Surrogate-model predictions

When the S_{Si}–Sc_{C} pair in 4H-SiC is calculated with ML-HSE06, the E_b for S_{Si} (q = +1) + Sc_{C} (q = -1) ⇌ (S_{Si}–Sc_{C}) (q = 0) (> 0 is attractive) is 2.04 eV.

When the Ca_{Si}–Fe_{Si} pair in α-quartz SiO₂ is calculated with ML-estimated HSE06 (remark: shallow levels aren't counted), the (2-/3-) triple acceptor level below the conduction band is 2.87 eV.

We ran estimated HSE06 on the La_{Ga}–Hᵢ pair in GaAs (remark: shallow levels aren't counted) and found that its (+/-) transition level above the valence band is 0.94 eV.

We ran ML-predicted HSE06 on Ni on Al's site next to interstitial Na in zinc-blende AlAs in F-43m and found that its E_b for Ni_{Al} (q = -1) + Naᵢ (q = +1) ⇌ (Ni_{Al}–Naᵢ) (q = 0) (> 0 is attractive) is 0.51 eV.